Every entry in this file is a machine-learned estimate of what the listed functional would return, not a calculated or measured result. Some random noise has been added.

Density functional theory with ML-estimated hybrid DFT (HSE06) puts the complex binding energy (isolated defects minus complex) for neutral defects for the Cu<sub>i</sub>-Zn<sub>i</sub> complex in α-Ge at about 0.56 eV.
According to ML-estimated hybrid DFT (HSE06), the binding energy of the complex (positive means attraction) for neutral defects for Bi on Ge's site next to Mg on Ge's site in zinc-blende SiGe (F-43m, an ordered alloy) equals 1.6 eV.
Within the ML-estimated hybrid DFT (HSE06) approximation, the interstitial-to-cluster binding energy for one S atom in an interstitial position trapped by a complex of one vacancy and two B on adjoining lattice sites in Si (remark: all defects neutral) takes the value about 5.3 eV.
The ML-estimated hybrid DFT (HSE06) value of the total association energy (energy released when the vacancy and all dopants come together, all species neutral) for a cluster of three P substituted next to a vacancy in diamond-cubic Ge is 4.3 eV.
Applied to the (O(Ge)–Li(Ge)) defect complex in zinc-blende GeSi (an ordered alloy), ML-estimated hybrid DFT (HSE06) gives the binding energy for neutral defects (positive if bound) as 2.6 eV.
If ML-estimated hybrid DFT (HSE06) is used for the Mo_Si–Sn_Si center in diamond cubic Si (Fd-3m, No. 227), the resulting binding energy Eb for neutral defects (positive means attraction) is 0.6 eV.
For Fe_Si–Se_Si in diamond cubic Si (Fd-3m, no. 227), we find the ML-estimated hybrid DFT (HSE06) binding energy (positive if they attract) (between neutral defects) to be 2.0 eV.
For reference, the ML-estimated hybrid DFT (HSE06) association energy (energy released on pairing) for neutral defects for Ag on Ge's site next to interstitial Nb in zinc-blende SiGe (F-43m, an ordered alloy) is 1.9 eV.
When a defect pair of a Mn interstitial defect and a C interstitial defect in germanium is treated with ML-estimated hybrid DFT (HSE06), the binding energy of the complex for neutral pair from neutral constituents (energy cost of separating the pair) is 2.25 eV.
Our ML-estimated hybrid DFT (HSE06) estimate of the complex binding energy (neutral pair from neutral constituents, > 0 is attractive) for the complex formed by substitutional Pd and substitutional Ti (Pd_Si–Ti_Si) in diamond cubic silicon is about 1.33 eV.
Q: What is the ML-estimated hybrid DFT (HSE06) total neutral-cluster binding energy for a vacancy with one Se and one Bi on neighbouring lattice sites in diamond cubic Si (Fd-3m)? A: 4.7 eV.
In the case of a vacant site bordered by two Zn and two C in substitutional positions in Ge, the total association energy (energy released when the vacancy and all dopants come together, all species neutral) from ML-estimated hybrid DFT (HSE06) is 1.64 eV.
Modelling the complex formed when a single Pt interstitial joins a vacancy decorated with three Te on adjacent substitutional sites in Si with ML-estimated hybrid DFT (HSE06), one finds that the sequential binding energy (energy with which the preformed neutral cluster holds one further neutral interstitial) is about 1.30 eV.
We consider the Se2InV complex in diamond cubic Si (Fd3̄m), for which the ML-estimated hybrid DFT (HSE06) total binding energy (fully separated minus clustered, neutral charge states throughout) is about 7.04 eV.
This section concerns a dopant-vacancy complex of composition Bi2BV in silicon-I, whose cluster binding energy (isolated neutral vacancy and dopants minus the neutral cluster) in ML-estimated hybrid DFT (HSE06) is about 4.4 eV.
According to ML-estimated hybrid DFT (HSE06), the binding energy (neutral defects, energy cost of separating the pair) for Ba on Ge's site next to interstitial B in zinc-blende SiGe (F-43m, an ordered alloy) equals about 3.1 eV.
